# Properties predicted by machine learning

Ba4InReO8 (Cmmm) by ML-HSE06 => ε_∞ 4.21
Cu2ScAlO4 (#11) by ML-r2SCAN => electron effective mass 0.88 m₀
SrLa4SiPbS10 (#11) by ML-r²SCAN+rVV10 => predicted band-gap energy 2.22 eV
CaZr2Zn9 (R-3m), (02-21) surface by ML-r2SCAN => work function φ 3.79 eV
F-43m SiGe(110)/I-4 ZnIn2Se4(100) junction by ML-r²SCAN+rVV10 (remark: this method failed a lab check) => ideal work of separation 1.08 J/m2
Zr2ZnGa (#11), neutral zinc vacancy (V_Zn), at the Zn-rich extreme by ML-r2SCAN => energy of formation 2.14 eV
Si(111)/Ti2Ga interface by ML-r2SCAN => interfacial energy per unit area (γ_int) 0.24 J/m2
BaZn7Pd8F48 (#148) by ML-r2SCAN (remark: without LO-TO splitting) => ω_max(Γ) 628 1/cm
amorphous SiO2/HfO2 with an oxide layer of 75% Sr and 25% Sn by ML-r2SCAN (remark: a learned potential made the glass; this method failed a lab check; the HfO2 is largely crystalline) => threshold voltage shift ΔV_th -0.914 V
a-Hf0.6La0.4O1.54N0.17–WSe2 monolayer interface by ML-r²SCAN with hybrid band edges (remark: a learned potential made the glass; this method failed a lab check) => conduction-band edge of Hf0.6La0.4O1.54N0.17 above that of WSe2 2.48 eV
Zr85P6Si9 metallic glass by ML-r2SCAN (remark: a learned potential made the glass) => density 6.29 g/cc
Na4Mn6Ni3Bi2O22 (#2) by ML-r²SCAN+U => electron effective mass 2.41 m₀
Te15SeO48 (R-3) by ML-r2SCAN => shear modulus G 107 GPa
SrAuO2 (#123) by ML-r2SCAN => shear modulus G 54 GPa
Ti3Te2As5Rh2Se3 (#162) by ML-r2SCAN => intrinsic resistivity at 300 K 98 uOhm cm
CrInCoTe3O11 (#21) by ML-r²SCAN+U => shear modulus G 37.4 GPa
Nb2V4N3 (#60) by ML-r2SCAN (remark: without LO-TO splitting) => ω_max(Γ) 659 1/cm
Ag4SiO4 (#86), substitutional boron on the silicon site (B_Si) by ML-r²SCAN with HSE06 band edges (remark: further charges may be stable) => (0/-1) CTL above the VBM 0.62 eV
AgHg2InS4 (#8) by ML-r2SCAN => ε_∞ 8.7
OTe5 (100) surface (#63) by ML-RPBE => adsorption energy of OH calculated with the RPBE functional 1.16 eV
Ca3GaO (Pm) by ML-r2SCAN => predicted band-gap energy 0.00 eV
Be2SnGeP4 (#69) by ML-r²SCANh => predicted band-gap energy 1.07 eV
Ti3Sn3WCO16 (#19) by ML-HSE06 => total (electronic + ionic) dielectric constant 20.5
Ge2ON2 (#38) by ML-r2SCAN => m_h 2.15 m₀
Ba8Sr3In2As10P2 (#2) by ML-r²SCAN+rVV10 => r2SCAN-BTE orientationally averaged lattice thermal conductivity at 300 K in the isotopically pure limit 1.17 W/(m K)
Fe(110) in contact with CuAlO2(01−12) by ML-r²SCAN+rVV10 (remark: this method failed a lab check) => ideal work of separation 1.80 J/m2
SrGaSiF (11-20) surface (#156) by ML-r²SCAN+rVV10 => ionization potential 3.73 eV
Pd, isolated Se impurity by ML-r2SCAN => enthalpy of solution from the pure element -0.06 eV
Ta2N3F (#2) by ML-r2SCAN => electron effective mass 0.90 m₀
KTaO3/AgNbO3 heterostructure (substrate: BiScO3(001)) by an ML model of a dielectric-dependent hybrid+SOC (remark: this method failed a lab check) => conduction-band edge of AgNbO3 above that of KTaO3 -0.66 eV
NaGaH3BAs2O10 (#15) by ML-r2SCAN => m_h 6.6 m₀
Im-3m V(110) on C2/m B2Si2O7(110) by ML-r²SCAN+rVV10 with HSE06 band edges (remark: this method failed a lab check) => n-type Schottky barrier height 2.54 eV